## MgAl2As2 (magnesium aluminum arsenide) in P6_3/mmc
ML-HSE06 hybrid DFT results
estimated band gap: 0.35 eV

## CsAmH8N4 in Ccc2
ML-HSE06 hybrid DFT results
estimated band gap: 2.36 eV

## Ge3H4 in P3
ML-HSE06 hybrid DFT results
estimated band gap: 2.17 eV

## Mg2InSbTe2 in P63mc
ML-G0W0 with spin-orbit coupling results
estimated band gap: 1.73 eV

## Cr2In6Br11 (chromium indium bromide) in I-43m
ML-HSE06 hybrid DFT results
estimated band gap: 1.13 eV

## Pr3BC2N6 in P21
ML-HSE06 hybrid DFT results
remark: 4f levels left out
estimated band gap: 2.18 eV

## SbPdCl5 in P2_1/c
ML-HSE06 hybrid DFT results
estimated band gap: 2.41 eV

## Cu3(PO4)2 in P21/c
ML-PBE0 results
estimated band gap: 4.57 eV

## Se13H15IO7 in P1
ML-HSE06 hybrid DFT results
estimated band gap: 2.30 eV

## C2H7NO2S in Fmm2
ML-HSE06 hybrid DFT results
estimated band gap: 6.70 eV

## CsAgSe (cesium silver selenide) in P4/nmm
ML-G0W0 with spin-orbit coupling results
estimated band gap: 1.73 eV

## copper(III) oxide in R-3
ML-evGW0 results
estimated band gap: 0.98 eV

## MgAl2N6 (magnesium aluminum nitride) in C2/m
ML-HSE06 hybrid DFT results
estimated band gap: 2.17 eV

## Cs2Ba2USe3S6 in C2
ML-DD-r2SCANH with spin-orbit coupling results
estimated band gap: 2.50 eV

## ZnMnAl2O6 (zinc manganese aluminum oxide) in P2_1/c
ML-HSE06 hybrid DFT results
estimated band gap: 3.73 eV

## ordered Cs0.2K0.8F in C2/m
ML-HSE06 hybrid DFT results
estimated band gap: 7.87 eV

## ZnBe3O4 (zinc beryllium oxide) in I-42m
ML-GW (G0W0@r2SCAN) results
estimated band gap: 7.52 eV

## C14H12S6 in C2/c
ML-HSE06 hybrid DFT results
estimated band gap: 2.87 eV

## Cu3(TeO3)2Br2 in C2/m
ML-HSE06 hybrid DFT results
estimated band gap: 2.67 eV

## LiZr5N7 (lithium zirconium nitride) in Cmcm
ML-HSE06 hybrid DFT results
estimated band gap: 0.95 eV

## Gd4Al4O11 in P1
ML-HSE06 hybrid DFT results
estimated band gap: 2.44 eV

## MgBeTe2 in I-42d
ML-HSE06+D3 results
estimated band gap: 2.86 eV

## Rb2TiI2H4 in I4/mmm
ML-HSE06 hybrid DFT results
estimated band gap: 2.42 eV

## ScSbSe3 in Pnma
ML-HSE06+D3 results
estimated band gap: 1.62 eV